Estimated by a model fitted to DFT

| Crystal | Space group | System | Method | Result |
|---|---|---|---|---|
| monoclinic HfO2 | P21/c | Mn-on-Hf substitution with a single N interstitial as its nearest neighbour | ML-predicted HSE06 | binding energy in the neutral charge state 2.15 eV |
| monoclinic ZrO2 | - | nearest-neighbour configuration of a single Cl interstitial and an interstitial Na atom | surrogate HSE06 | binding energy evaluated at mid-gap 0.25 eV |
| 4H-SiC | - | +3 state of vacancy-mediated Re_Si (V_Si partner) | estimated r2SCAN | activation energy for migration 5 eV |